Estimates from a network trained on simulations for materials that may not exist:

When YIrGaSn intermetallic (Pmmm, no. 47) is calculated with ML-DFT (r2SCAN), the bare plasma frequency ωpl is 5.13 eV.

When the (101) facet of LaTh₂VO₈ (lanthanum thorium vanadium oxide) (I4̄2m, no. 121) is calculated with ML-DFT (r2SCAN), the surface energy σ is 1.04 J m⁻².

When BaThN2 (R-3m) is calculated with ML-hybrid DFT (HSE06), the formation enthalpy is -1.24 eV/atom.

When V/ZnS(001) is calculated with ML-DFT (r2SCAN), the interface energy E_int is 0.05 J m⁻².